formula  method  remark  conduction-band edge of In0.25Al0.75As above that of In0.1875Ga0.8125As0.6875Sb0.3125 [eV]
In0.1875Ga0.8125As0.6875Sb0.3125/In0.25Al0.75As on InAs(001)  ML-HSE06 + SOC  this method failed a lab check  0.7